Learned estimates of DFT results for known or invented materials (not first-principles results)

Calculations on Al-site vanadium in ordered Ga0.875Al0.125As [F-43m] with ML-r2SCAN with HSE06 band edges (remark: further charges may be stable) yield an acceptor level (0/1-) above Ev of 1.31 eV.
Calculations on the Nb3Ge (110)/ZrTe5 (010) interface with ML-r2SCAN+rVV10 (remark: this method failed a lab check) yield an interfacial work of separation of 2.45 J/m².